amorphous YAlSiOx (Y:Al:Si = 37:34:29) by ML-DFT-r2SCAN (remark: a learned potential made the glass) -> static relative permittivity 10.5
KGe2SbO6 (space group P-3), (0001) surface by ML-DFT-r2SCAN -> valence band maximum below the vacuum level 4.65 eV
BaSr₂CaLa₄O₁₀ (space group R3̄m), (0001)-oriented surface, from the bulk band edges by ML-DFT-HSE06 -> valence band maximum below the vacuum level 3.47 eV
HfNi₁₅S₄ (space group P4/mmm), (112)-oriented surface by an ML model of the study of adsorption in HSE06+D4 (starting from r2SCAN's structures) -> H* adsorption energy ΔE_ads (hybrid DFT, HSE06+D4) -1.06 eV
Be₁₀Sb₂P₃H₅ (space group P2₁/c) by ML-DFT-r2SCAN -> hole effective mass 0.56 m₀
Al₀.₃₁₂₅Ga₀.₆₈₇₅As₀.₁₂₅P₀.₈₇₅/InSb heterojunction on GaP(001) by ML-HSE06 with spin–orbit coupling (remark: this method failed a lab check) -> hole barrier from Al₀.₃₁₂₅Ga₀.₆₈₇₅As₀.₁₂₅P₀.₈₇₅ into InSb -2.04 eV
Cu2MgTiTe4 (space group P-42m) by ML-r2SCAN+rVV10 -> hole effective mass 0.74 m₀
Y2Au on InGaAs2(001) by ML-DFT-r2SCAN -> energy per unit interface area -1.66 J/m2
Pd(001) on VSi-ended V3Si(001) (A15 structure) by ML-r2SCAN+rVV10 (remark: this method failed a lab check) -> ideal work of separation (W_sep) 5.01 J/m2
NaLiTa4Te3 (space group P4/mmm) by ML-DFT-r2SCAN -> bulk modulus B0 42.0 GPa
PbZr₀.₇₅Ti₀.₂₅O₃/PbTiO₃ heterojunction on SrZr₀.₂₅Hf₀.₇₅O₃(001) by an ML model of a dielectric-dependent hybrid with spin–orbit coupling (remark: this method failed a lab check) -> electron barrier from PbZr₀.₇₅Ti₀.₂₅O₃ into PbTiO₃ -0.71 eV
ZnP₂(001) on top of InNbO₄(110), fit 2 by ML-r2SCAN+rVV10 with HSE06 band edges -> hole barrier from ZnP₂ into InNbO₄ 2.81 eV
LaNb₂N₃ (space group Amm2) by ML-DFT-PBEsol -> enthalpy of formation -1.37 eV atom⁻¹
AgMg(110) on LaAlO3(10−14) (rhombohedral perovskite structure) by ML-r2SCAN+rVV10 with HSE06 band edges -> n-type SBH 1.06 eV
Sr8Mo (space group I4/mmm) by ML-DFT-r2SCAN -> enthalpy of formation 0.14 eV atom⁻¹
Mn₄Co₁₂B (space group Im3̄m) by ML-DFT-r2SCAN -> bulk modulus B0 184 GPa